Machine-learning estimates, not calculations

Q: What does ML-estimated r2SCAN+rVV10 give for a tetragonal V₃B₂ (100)/tetragonal KrF₂ (101) stack (remark: this method failed a lab check: work of separation)?
A: The work of separation is 6 J/m2.

Task: estimate the ML-estimated r2SCAN+rVV10 result for P63mc MoN(10-10) on Pm-3m SrHg(100).
Answer: work of separation 2.2 J/m2